Compound; Symmetry; System; Theory; Anharmonic phonon line width in % of frequency (heat-capacity-weighted average)
ZnCdGePbS4; Pnma; at 300 K; ML-r²SCAN; 4.48
Cd2V2O7; Fd-3m; at 300 K; ML-r²SCAN; 7.90
Ca2PrRuO6; C2/m; at 300 K; ML-r²SCAN; 3.48
Fr2S2; P-31c; at 300 K; ML-r2SCAN+rVV10; 6.11
Y2ScLaS6; P-1; at 300 K; ML-r²SCAN; 2.20
Fe11O16; R-3m; at 300 K; ML-r2SCAN+U; 2.12
MgBeSn2Sb4; I-4; at 300 K; ML-r2SCAN+rVV10; 0.57
ZnIrVO6; Ama2; at 300 K; ML-r²SCAN; 3.28
Ba2ScMnNbO8; I4/mmm; at 300 K; ML-r2SCAN+U; 2.36
Cd4Te3Se; P-43m; at 300 K; ML-r2SCAN+rVV10; 2.62
SiNi4Mo3SeO15; P2/m; at 300 K; ML-r²SCAN; 1.97
Na3LiTh2Se6; C2/m; at 300 K; ML-r²SCAN; 4.54
Cu2CdGeTeSe3; P4/nmm; at 300 K; ML-r2SCAN+rVV10; 3.11
CoIn2TiO6; R3; at 300 K; ML-r2SCAN+U; 2.34
AgSi2AlO6; C2/c; at 300 K; ML-r²SCAN; 4.56
Er4Lu2Rh3O18; Cm; at 300 K; ML-r²SCAN; 2.31
Cd4C3Se; P4/ncc; at 300 K; ML-r2SCAN+rVV10; 5.49
Sr2PuMg4V2F19; Cmmm; at 300 K; ML-r2SCAN+U; 3.99
Sr4Zr2BeCdSe10; Cmc21; at 300 K; ML-r²SCAN; 3.81
VPS4; C2/m; at 300 K; ML-r2SCAN+rVV10; 1.06
MgSc3V3SO16; Cmcm; at 300 K; ML-r²SCAN; 2.69
WMgF6; R-3; at 300 K; ML-r2SCAN+U; 4.61
TeS2; C2; at 300 K; ML-r2SCAN+rVV10; 2.71
Gd2MnSnO6; R3; at 300 K; ML-r2SCAN+U; 2.49